Estimates from a network trained on simulations for possibly hypothetical materials (not calculations):

ML-HSE06 with spin–orbit coupling run on In0.1875Al0.125Ga0.6875As0.625P0.375/In0.4375Ga0.5625As0.8125P0.1875 interface on GaAs(001) (remark: this method failed a lab check) finished: barrier height for holes going from In0.1875Al0.125Ga0.6875As0.625P0.375 to In0.4375Ga0.5625As0.8125P0.1875 = -0.3 eV
ML-r2SCAN run on Th2BeB10 in C2, #5, Be/B site exchange, charge: 0 finished: E_f (close antisite pair) = 0.5 eV
ML-r2SCAN+rVV10 with HSE06 band edges run on Sr5P8 in C2/m, #12, hydrogen interstitial, optimal growth conditions for forming the defect (remark: further charges may be stable) finished: formation energy with the Fermi level at midgap = 1.0 eV
ML-optB86b-vdW run on CoRuS4 in P21/c, #14 finished: estimated VBM–CBM gap = 0.0 eV
ML-HSE06 run on horváthite-(Y) (NaY(CO3)F2) finished: optical dielectric constant = 2.4
ML-r2SCAN+rVV10 with HSE06 band edges run on Ag3SbSe4 in Pmn21, #31, chlorine substituting for selenium, optimal growth conditions for forming the defect (remark: further charges may be stable) finished: formation energy with the Fermi level at midgap = 0.8 eV
ML-HSE06 run on Mn7Fe3HBrO13 in P-1 finished: estimated VBM–CBM gap = 2.3 eV
ML-r2SCAN+rVV10 with HSE06 band edges run on HfSiO4 (100) covered by CaO (100) finished: barrier height for holes going from CaO to HfSiO4 = 1.8 eV
ML-r2SCAN+rVV10 run on a-(In2O3)0.591(Ga2O3)0.227(ZnO)0.182 (remark: a learned potential made the glass) finished: gravimetric density = 6.4 g/cc
ML-r2SCAN with HSE06 band edges run on KB3SeO7 in P21/c, #14, boron on the potassium site, optimal growth conditions for forming the defect (remark: further charges may be stable) finished: formation energy with the Fermi level at midgap = 4.1 eV
ML-HSE06 run on SiAs2P2O12 in Cmmm, #65 finished: optical dielectric constant = 3.2
ML-r2SCAN run on Tc in Cu at 800 K finished: free energy of solute segregation to grain boundaries = -0.3 eV
ML-r2SCAN+rVV10 run on Cs3SmSb2 in Ibam, #72 (remark: without LO-TO splitting) finished: ω_max(Γ) = 157 cm⁻¹
ML-r2SCAN run on amorphous 54.6Al2O3·31.9MgO·13.4La2O3 (remark: a learned potential made the glass) finished: total dielectric constant (electronic + ionic) = 12
ML-r2SCAN+rVV10 run on a-Zr0.52La0.26Hf0.22O0.784N0.724 (remark: a learned potential made the glass) finished: Young's modulus E = 122 GPa
ML-r2SCAN run on amorphous 41.1In2O3·20.2Al2O3·38.7SnO2 (remark: a learned potential made the glass) finished: total dielectric constant (electronic + ionic) = 14